Estimates, from a fitted model

# ML-estimated band gap [electron-volts]; ML-estimated volume per atom [Å³]; ML-estimated polycrystalline bulk modulus [gigapascals]; ML-estimated ΔH_f [eV/atom]
GaZnLuS4 | 3.10 22 64 -1.42
OsGaCa2O6 | 1.56 11.5 170 -2.38
Dy3Al0.485Ga0.015SiS7 | 2.59 21 74 -1.86
MnV2Cl0.4O3.6 | 1.50 11.6 140 -2.39
Na2BaSiTe4 | 1.97 33 22.3 -1.03
CuBaO2 (Pna21) | 1.51 16.2 75 -1.89
K1.65Rb0.35NbCuS4 | 2.66 27 20.9 -1.18
Cs0.5Rb0.5SnBr3 | 1.96 38 15.1 -1.33